Estimates from a network trained on simulations (not first-principles results):

When FeNb₂O₅N (P1) is calculated with ML-HSE, the estimated minimum direct band gap is 2.88 eV.
We ran ML-HSE on Na₂YO₂(OH) (Pnma) and found that its estimated minimum direct band gap is 4.93 eV.
We ran ML-r²SCAN on KBe₂PH₂ (Cmcm) and found that its estimated minimum direct band gap is 3.04 eV.
When Cd₄SiTe₆ (P2₁3) is calculated with ML-HSE, the estimated minimum direct band gap is 1.72 eV.
When Na₂PuNpGa₃Cu₃S₁₀ (P2₁3) is calculated with ML-r²SCAN, the estimated minimum direct band gap is 0.77 eV.
We ran ML-r²SCAN+U on MgFeMn4O8 (P1) and found that its estimated minimum direct band gap is 0.82 eV.
When CdCu2Te4Se6 (P21) is calculated with ML-r²SCAN+rVV10, the estimated minimum direct band gap is 0.60 eV.
When AlCu₂O₄ (aluminum copper oxide) (C2/c) is calculated with ML-r²SCAN, the estimated minimum direct band gap is 0.50 eV.
When AgCr(VO₄)₂ (P1̄) is calculated with ML-HSE, the estimated minimum direct band gap is 1.23 eV.
When C₁₅H₁₅ITa₂O₄ (Cc) is calculated with ML-r²SCAN+rVV10, the estimated minimum direct band gap is 3.01 eV.
When ZrSi₂N₄ (P2₁/m) is calculated with ML-r²SCAN, the estimated minimum direct band gap is 2.37 eV.
We ran ML-r²SCAN on YNb₂O₅N (Pc) and found that its estimated minimum direct band gap is 2.83 eV.